In place of calculations or measurements, all entries below give a machine-learned model's estimate of what the named method would yield. Some random noise has been added.

ML-r2SCAN predicts the interface segregation energy for the Au_i defect at the boundary between Ge(111) and a film of TiGe2 (remark: an idealized interface) to be -1.7 eV.
The value we adopt for the ML-r2SCAN dopant segregation energy (best interface site relative to the semiconductor interior, negative if the interface is preferred) of an interface between FeB4 and Si(110) containing an extra Li atom between lattice sites (remark: an idealized interface) is -0.6 eV.
As for one Sb atom in place of a host Ge atom at the boundary between Ge(110) and a film of Zr3Si2 (remark: an idealized interface), the interface segregation energy with ML-r2SCAN comes out at -0.9 eV.
[ML-r2SCAN] The best-site segregation energy (interface minus semiconductor interior) for Sb occupying one Si site at the interface of SiGe(001) with an overlayer of amorphous ScTaO4 (remark: an idealized interface; a learned potential made the glass) is about -1.03 eV.
If ML-r2SCAN is used for interstitial vanadium placed at the Ir-on-Si(001) interface (remark: an idealized interface), the resulting bulk-to-interface segregation energy is -2.0 eV.
The entry for an extra Cu atom between lattice sites at the interface between Pb and Si(001) (remark: an idealized interface) records the ML-r2SCAN solute segregation energy (energy with the dopant at its preferred interface site less that with it in the semiconductor) as -1.2 eV.
The table lists the ML-r2SCAN minimum segregation energy (interface minus semiconductor interior, at the most favourable site) for the Fe interstitial at the interface of Ta (bcc) on Si(110) (remark: an idealized interface) as -2.95 eV.
What does ML-r2SCAN give for the segregation energy (energy change on moving the dopant from inside the semiconductor to its most stable interface site) of the N_Ge substitutional defect at the interface of ZrSi on Ge(001) (remark: an idealized interface)? -3.8 eV.
The short answer is that the ML-r2SCAN dopant segregation energy (positive if the dopant prefers the semiconductor interior to every interface site) for one Mn atom in an interstitial position at the interface between VN and Si(111) (remark: an idealized interface) is about -0.96 eV.
